Estimated by a model fitted to DFT

Within ML-estimated HSE06, the As_P-Cd_Ga pair in zinc-blende GaP (F-43m) (remark: shallow levels aren't counted) is found to have a 0/-1 charge-state transition energy above the VBM of 0.15 eV.
Within ML-r2SCAN, Ag_i^0 in ZrSiO4 (I41/amd) (zircon-type) is found to have a migration barrier of 0.06 eV.
Within ML-predicted HSE06, a Be atom occupying a Ga site next to a V_O vacancy in crystalline InGaZnO4, with Ga and Zn ordered in rows (remark: shallow levels aren't counted) is found to have a ε(+2/+1) referenced to the valence band edge of 0.06 eV.
Within estimated HSE06, a complex of a single Sc atom replacing Al and the Nb_Al substitutional defect at nearest-neighbour separation in wurtzite AlN is found to have an association energy for Nb_Al(+2) + Sc_Al(0) → Nb_Al–Sc_Al(+2) of 0.09 eV.